Formula  Space group  Case  Functional  Remark  Result
Ta  Im-3m  dilute V solute  ML-r2SCAN meta-GGA  -  solution energy E_sol (elemental solute reference) 0.31 eV
melt-quenched amorphous Sb₁₀Te₆₃Se₂₇  -  -  ML-r2SCAN+D3  a learned potential made the glass  estimated band gap (tail states excluded) 0.91 eV